formula & space group & functional & highest zone-centre LO frequency [cm-1] \\
\hline
C19H18N2 & P-1 & ML-r2SCAN+rVV10 & 3294 \\
Nb₂O₆Sr & C2/m & ML-r2SCAN meta-GGA & 883 \\
BCa₃N₃ & P4/mmm & ML-r2SCAN meta-GGA & 1760 \\
AsIrS & P2₁3 & ML-r2SCAN meta-GGA & 387 \\
NiO₅Te₂ & C2/c & ML-r2SCAN+rVV10 & 795 \\
Ba₃O₇SbTl & I4mm & ML-r2SCAN+U & 729 \\
AgBiCu₂F₈ & I422 & ML-r2SCAN meta-GGA & 530 \\
As₂B₂MgO₂₉Sc₄Si₇ & P1̄ & ML-r2SCAN meta-GGA & 1288 \\
AgNbO3 & Fd-3m & ML-r2SCAN meta-GGA & 854 \\
Mg₂O₄Si & P3̄m1 & ML-r2SCAN meta-GGA & 1107 \\
Cl₂PtTe₄Ti & C2/m & ML-r2SCAN+rVV10 & 309 \\
GaMgNO₃Ti & P2₁ & ML-r2SCAN meta-GGA & 871 \\